Estimates, from a fitted model

Table. ML-estimated electronic dielectric constant.
BrH3O6Sr2 | 2.83
AsGaMnO | 8.6
rhombohedral Fe12Mg2O22Sr2 (R-3m) | 4.94
CaAg6S4O16 | 2.99
MgMn3Nb2O9 | 4.56
Zn0.9Mg0.1S | 4.98
cubic Mn3O12SrTi4 (Im-3) | 5.9
MoWS3.99Se0.01 | 11.7
Ga6Ni3O16Te2 | 3.86
Al0.95In0.05As | 8.3
Nb0.2Ti0.815S2 | 16.5
LuH0.1F2.9 | 2.43
Al2O9Pr4 | 3.58
YTi0.6V0.4O3 | 4.51
As3Rb5Sn | 6.3
CdRbS3Sb | 5.4